Estimated by a model fitted to DFT

ML-predicted r²SCAN+rVV10 predicts that P-62m TaN(10-10) on Pm-3n Mo3Ga(100) has a work of separation W_sep of 5.08 J m-2.